Properties predicted by machine learning for materials that may not exist:

Rb$_{3}$Y$_{2}$BiSe$_{6}$ (C2/m, #12) by ML-r2SCAN+rVV10 -> predicted bandgap energy 2.80 eV